ML-r2SCAN meta-GGA predicts that cubic NbZn₃ (Pm-3m) has an electrical resistivity at 300 K of 10.5 μΩ cm. ML-r2SCAN meta-GGA gives c-BN (001) with a CoAl overlayer an interfacial energy of 3.75 J/m². ML-r2SCAN meta-GGA gives orthorhombic Y₃Ir₃Zn (Cmcm) a shear modulus G of 37.1 GPa. ML-r2SCAN meta-GGA gives a neutral O vacancy in RbRa2BiO5 (Immm) (O-rich) a formation energy E_f of 1.67 eV. ML-r2SCAN meta-GGA gives orthorhombic Ca₂MgS₃ (Pnma) a shear modulus G of 34.7 GPa. ML-r2SCAN meta-GGA gives monoclinic Na₂Ni₂O₃ (P2₁/c) an electron effective mass m* of 2.52 m_0. ML-r2SCAN meta-GGA predicts that AuSiAs (C2) (at 300 K) has an isotopically pure lattice thermal conductivity of 25.8 W m-1 K-1. ML-r²SCAN+rVV10 predicts that the cubic Al (111)/orthorhombic ScAlN₂ (010) [wurtzite (10-10)] interface (remark: this method failed a lab check) has an interface separation energy of 1.93 J/m².